Estimates, from a fitted model

For each compound: ML-estimated melting point [K]; ML-estimated maximum zone-centre phonon frequency [cm⁻¹]; ML-estimated average atomic volume [Å³]; ML-estimated heat of formation [eV atom⁻¹]; ML-estimated total thermal conductivity [W m⁻¹ K⁻¹]
BaCe0.94Ga0.06O2.975, 2142 576 16.7 -3.49 3.09
Pb3NiLa5, 1334 156 31 -0.68 0.75
TiNa2Te3, 981 272 29 -0.93 0.65
B2C, 2461 1516 7.8 -0.13 107
K3LaCl6, 939 247 32 -2.43 1.04
cubic ZnLiCl3 [No. 221], 607 324 20 -1.69 1.16
Sn2Sm2S7, 1377 347 22 -1.38 1.01
Ti8P, 1845 401 16.6 -0.41 7.1